ML-r²SCAN gives Gd2TiO5 (Pnma) a vibrational energy at 0 K of 62.6 meV per atom.